Output of a DFT surrogate for possibly hypothetical materials

an ML model of a dielectric-dependent hybrid with spin–orbit coupling run on Sr0.5Pb0.5Zr0.75Ti0.25O3/Ba0.5Sr0.5TiO3 on Ba0.5Pb0.5Zr0.5Sn0.5O3(001) (remark: this method failed a lab check) finished: valence-band edge of Sr₀.₅Pb₀.₅Zr₀.₇₅Ti₀.₂₅O₃ above that of Ba₀.₅Sr₀.₅TiO₃ = 0.31 eV
an ML model of a learned potential run on non-crystalline yttrium silicon aluminum oxynitride (Y₀.₄₄Si₀.₄₃Al₀.₁₃O₀.₉₁₂N₀.₅₃₅) finished: mass density = 4.03 g/cm3
ML-r2SCAN+rVV10 run on Bi1 Mg6 Sb1 Te7 Zn1 (Pm) finished: incompressibility = 37.9 GPa
ML-DFT (r2SCAN) run on amorphous Bi86Y14 oxide (remark: a learned potential made the glass) finished: static dielectric constant = 23.6
ML-r2SCAN+rVV10 run on Pb3 S1 Se2 (Immm), neutral Pb vacancy, at the Pb-rich extreme finished: formation energy E_f = 1.86 eV
ML-r2SCAN with HSE06 band edges run on NbSn2 on CdTe(001) (remark: this method failed a lab check) finished: n-type barrier height = 0.47 eV
ML-r2SCAN+rVV10 with HSE06 band edges run on tetragonal CuAl₂(211) deposited on α-BiNbO₄(010) (remark: this method failed a lab check) finished: n-type barrier height = 1.16 eV
ML-r2SCAN+rVV10 run on Pt₂Si(101) (ThH2 structure)/CuZn(110) interface (remark: this method failed a lab check) finished: reversible work per unit area to separate the interface into two free surfaces = 2.73 J m-2
ML-r2SCAN with HSE06's shift run on non-crystalline Si₀.₄₂Te₀.₃₉Ge₀.₁₉ (remark: a learned potential made the glass; this method failed a lab check) finished: estimated Tauc gap = 0.77 eV
ML-r2SCAN+rVV10 with HSE06 band edges run on Ag2 B1 In1 S4 (I-4), native In interstitial (remark: further charges may be stable) finished: (0/-1) level relative to the valence band maximum = 1.99 eV
ML-DFT (r2SCAN) run on chromium metal (Im-3m), W at infinite dilution finished: impurity solution energy relative to its pure element = 0.78 eV
ML-r2SCAN with HSE06's shift run on amorphous Ti82Fe18 oxide (remark: a learned potential made the glass; this method failed a lab check) finished: estimated Tauc gap = 3.91 eV